Machine-learning estimates for real and hypothetical materials:

We ran ML-r²SCAN on Ni2TiSi in Pnma and found that its estimated band gap is 0.00 eV.